Surrogate-model predictions

{"compound": "cubic LaRu2(110) on hexagonal Ti2AlC(0001)", "method": "estimated r²SCAN+rVV10", "work of separation [J/m²]": 4.2}
{"compound": "α-BiNbO4(110) on hexagonal ZnO(10-10)", "method": "estimated r²SCAN+rVV10", "work of separation [J/m²]": 0.9}
{"compound": "Pm-3n Nb3Pt(110) on Cmc21 BaMgF4(010)", "method": "estimated r²SCAN+rVV10", "remark": "this method failed a lab check: work of separation", "work of separation [J/m²]": 1.2}
{"compound": "P-3m1 ZrTe2(0001) on Fm-3m Fe3Al(100)", "method": "estimated r²SCAN+rVV10", "work of separation [J/m²]": 1.4}